formula; symmetry; functional; high-frequency dielectric constant ε_∞
Cs2TeOF4; Cmcm; ML-r²SCAN; 2.43